ML estimates for possibly hypothetical materials (not simulated directly):

When the (110) face of V₅Ga₂Co₂Cu₂Rh₂ in F-43m is calculated with ML-r2SCAN, the vacuum work function is 4.52 eV.
We ran ML-r2SCAN on amorphous Si–Al–O (22.4 at.% Si, 13.1 at.% Al and 64.5 at.% O) (remark: a learned potential made the glass) and found that its predicted electronic gap counting tail states is 4.72 eV.
We ran ML-r2SCAN on BaRuCu4 in Pmma and found that its intraband plasma frequency is 3.25 eV.
We ran ML-r2SCAN on K6Ca2Tb2ScF19 in R-3m (remark: 4f levels left out) and found that its predicted band-gap energy is 7.31 eV.
We ran ML-r2SCAN on TiCd₆In₂MoSe₃O₁₁ in P-1 (remark: without LO-TO splitting) and found that its top zone-centre optical mode is 787 cm-1.
We ran ML-r2SCAN on Pt₄GeZn₃ in Pm and found that its intraband plasma frequency is 5.56 eV.
We ran ML-r2SCAN+rVV10 on KNa₂PuCl₆ in R3 and found that its conduction-band effective mass is 39 m_0.
We ran ML-HSEsol on BaPbHf₂Se₂S₄ in Pmn2₁ and found that its high-frequency dielectric constant is 8.1.
We ran ML-r2SCAN on a Fe₃Ti/a-SiO₂ stack (remark: a learned potential made the glass; this method failed a lab check) and found that its EWF is 3.97 eV.
When YGaIrO6 in P-31c is calculated with ML-r2SCAN, the effective mass of holes is 3.8 m_0.
We ran ML-r2SCAN on Zr₅Ti₃N in P6₃/mcm (remark: without LO-TO splitting) and found that its top zone-centre optical mode is 504 cm-1.
We ran ML-r2SCAN+rVV10 on Hg₃Ti₂O₇ in Cmc2₁ and found that its predicted band-gap energy is 1.34 eV.
We ran ML-HSE06 + SOC on the AlAs–In₀.₄₃₇₅Al₀.₁₂₅Ga₀.₄₃₇₅P heterointerface, strained to Ge (110) (remark: this method failed a lab check) and found that its barrier height for holes going from the first layer to the second layer is 0.01 eV.
When AgAu₄Zn₃ in I4/mmm is calculated with ML-r2SCAN, the bulk modulus B0 is 133 GPa.
We ran ML-r2SCAN+U on SbNiO₃ in R3 and found that its conduction-band effective mass is 1.17 m_0.
We ran ML-r2SCAN+rVV10 with HSE06 band edges on the LiYF₄(101) (scheelite type)–Ir(111) interface and found that its Schottky barrier to the conduction band is 5.00 eV.